Surrogate-model predictions

According to surrogate r2SCAN+rVV10, I-4 Zr3Te(100) on Cmcm CrB(010) has a work of separation of 3.96 J/m². At the surrogate r2SCAN+rVV10 level, a film of PdCoO2(0001) [R-3m] on K2SO4(100) [Pnma] (remark: this method failed a lab check: work of separation) shows a work of separation of 0.54 J/m².